Approximate values from a learned model (not calculations)

Crystal, Space group, System, Functional, Remark, Result
ordered In1.5Ga0.5O3, Ia-3, hydrogen interstitial, "an ML model of the study of a defect (r2SCAN, against HSE06's band edges)", further charges may be stable, ΔE_f of the defect at midgap under optimal growth conditions for its formation -0.36 eV
non-crystalline As0.45Se0.31Y0.24, -, -, ML-r2SCAN+rVV10, a learned potential made the glass, volumetric mass density 5.06 g/cm^3
Cr4 Mg3 N16 Sr3 Th3, P2_1/m, -, ML-DFT-HSE06, -, high-frequency dielectric constant ε_∞ 6.19
Al3 Ca1 K3 Mg5 P8, P1, -, ML-DFT-r2SCAN, -, "isotope-pure κ_ph at room temperature, averaged over directions (BTE, r2SCAN) 2.52 W m-1 K-1"